Surrogate-model predictions

When a single Sc atom replacing Hf in the first coordination shell of the Si_O substitutional defect in baddeleyite-type HfO2 is calculated with surrogate HSE06 (remark: shallow levels aren't counted), the +5/+3 level relative to the VBM is 2.25 eV.